ML estimates for real and hypothetical materials (not simulated directly).

ML-r²SCAN+rVV10 predicts that Ir(001)/TaSi2(11−21) (remark: this method failed a lab check) has a work of separation of 5.46 J/m².

ML-r²SCAN+rVV10 gives Na(110)/Ni2Si(100) (remark: this method failed a lab check) a work of separation of 1.50 J/m².

ML-r²SCAN+rVV10 predicts that CuPd(110)/Ni2Si(210) (remark: this method failed a lab check) has a work of separation of 3.66 J/m².

ML-r²SCAN+rVV10 predicts that Sb(0001) on B-ended W2B(001) (CuAl2 structure) (remark: this method failed a lab check) has a work of separation of 1.08 J/m².